Estimates for ideal, clean interfaces

According to ML-r2SCAN+rVV10, I41/amd Sn(101) on I4/m Nb21S8(100) has a work per unit area to separate the interface into two free surfaces of 2.21 J m⁻².